Machine-learning estimates, not calculations

α-Al2O3 (space group R-3c), B_Al-Fe_Al associate; ML-HSE06; pairing energy (isolated defects minus complex) for B_Al (q = -2) + Fe_Al (q = -1) ⇌ (B_Al-Fe_Al) (q = -3): 0.31 eV